TbAg4SbTe5 in P2_12_12, #18; ML-r²SCAN shifted to the HSE06 gap (remark: 4f levels left out); estimated absorption onset energy minus bandgap: 0.310 eV
YBiV2O8 in I-4m2, #119; ML-r²SCAN shifted to the HSE06 gap; estimated absorption onset energy minus bandgap: 0.270 eV
Cu2H5Hg2N5O8S2 in P-1, #2; ML-r²SCAN+rVV10 shifted to the HSE06 gap; estimated absorption onset energy minus bandgap: 0.157 eV
CsSrAsO4 in Pnma, #62; ML-r²SCAN shifted to the HSE06 gap; estimated absorption onset energy minus bandgap: 0.541 eV
BaBe2(AsO4)2 in P-3m1, #164; ML-r²SCAN shifted to the HSE06 gap; estimated absorption onset energy minus bandgap: 0.694 eV
IFeP3O9 in P1, #1; ML-r²SCAN+U shifted to the HSE06 gap; estimated absorption onset energy minus bandgap: 0.147 eV
CH3Cl3Mo in P21/c; ML-r²SCAN+rVV10 shifted to the HSE06 gap; estimated absorption onset energy minus bandgap: 0.057 eV
BeZn2Hg3Se6 in P-1, #2; ML-r²SCAN shifted to the HSE06 gap; estimated absorption onset energy minus bandgap: 0.075 eV
Cs3RbAu2Sb2 in Pm, #6; ML-r²SCAN+rVV10 shifted to the HSE06 gap; estimated absorption onset energy minus bandgap: 0.322 eV
K4YMgSc5Te4S8 in P-1, #2; ML-r²SCAN+rVV10 shifted to the HSE06 gap; estimated absorption onset energy minus bandgap: 0.702 eV
LiAcAsH in P4/nmm, #129; ML-r²SCAN shifted to the HSE06 gap; estimated absorption onset energy minus bandgap: 0.426 eV
Tl2PbPaCl8 in Pmmm, #47; ML-r²SCAN+rVV10 shifted to the HSE06 gap; estimated absorption onset energy minus bandgap: 1.345 eV
KNaBiCl6 in C2, #5; ML-r²SCAN+rVV10 shifted to the HSE06 gap; estimated absorption onset energy minus bandgap: 0.122 eV
Zn3TeO6 in C2/c, #15; ML-r²SCAN shifted to the HSE06 gap; estimated absorption onset energy minus bandgap: 0.629 eV
Lu2Ba2O5 in Pna21; ML-r²SCAN shifted to the HSE06 gap; estimated absorption onset energy minus bandgap: 0.499 eV
NaAgCrO4 in P31c, #159; ML-r²SCAN shifted to the HSE06 gap; estimated absorption onset energy minus bandgap: 0.056 eV
Mg7HgZn4O12 in P3m1, #156; ML-r²SCAN shifted to the HSE06 gap; estimated absorption onset energy minus bandgap: 0.308 eV
C7H4O2ClF in P-1, #2; ML-r²SCAN shifted to the HSE06 gap + SOC; estimated absorption onset energy minus bandgap: 0.064 eV
Cs4CaF6 in R-3c, #167; ML-r²SCAN+rVV10 shifted to the HSE06 gap; estimated absorption onset energy minus bandgap: 0.154 eV
NiMnV(PO4)2F2 in P1; ML-r²SCAN+U shifted to the HSE06 gap; estimated absorption onset energy minus bandgap: 0.056 eV
(C6H12N10)Br2 in P-1, #2; ML-r²SCAN+rVV10 shifted to the HSE06 gap; estimated absorption onset energy minus bandgap: 0.078 eV
CuNi(SeO4)2 in C2/m; ML-r²SCAN+U shifted to the HSE06 gap; estimated absorption onset energy minus bandgap: 0.157 eV
AlRuO3 in Pc, #7; ML-r²SCAN+U shifted to the HSE06 gap; estimated absorption onset energy minus bandgap: 0.090 eV
CaAu2HF11 in P2_1/c, #14; ML-r²SCAN+rVV10 shifted to the HSE06 gap; estimated absorption onset energy minus bandgap: 0.128 eV
Sr4InFe3I2O9 in R3m, #160; ML-r²SCAN+U shifted to the HSE06 gap; estimated absorption onset energy minus bandgap: 0.353 eV
NiBiF5 in C2/c; ML-r²SCAN shifted to the HSE06 gap; estimated absorption onset energy minus bandgap: 0.163 eV
CeAl4C4 in I4/m, #87; ML-r²SCAN shifted to the HSE06 gap; estimated absorption onset energy minus bandgap: 0.231 eV
Li2Mn2Zn3NiO9 in Cc, #9; ML-r²SCAN+U shifted to the HSE06 gap; estimated absorption onset energy minus bandgap: 0.265 eV
C23H45P3O3 in P1; ML-r²SCAN+rVV10 shifted to the HSE06 gap; estimated absorption onset energy minus bandgap: 0.170 eV
CaMgCo2O6 in P-1, #2; ML-r²SCAN+U shifted to the HSE06 gap; estimated absorption onset energy minus bandgap: 0.096 eV
CsRb2Ca2Br7 in I4/mmm, #139; ML-r²SCAN+rVV10 shifted to the HSE06 gap; estimated absorption onset energy minus bandgap: 0.152 eV
Ag2RbPaF8 in I-4m2, #119; ML-r²SCAN shifted to the HSE06 gap; estimated absorption onset energy minus bandgap: 0.036 eV